Rough figures, taken from calculations and perturbed at random

approximate HSE06 predicts that the 1NN complex of Y on the Hf sublattice with Y occupying one Hf site in polar orthorhombic HfO2 (remark: the host may rearrange around Y_Hf–Y_Hf(+2); the host may rearrange around Y_Hf–Y_Hf(+1)) has a transition level above valence band (+2/+1) of 0.09 eV.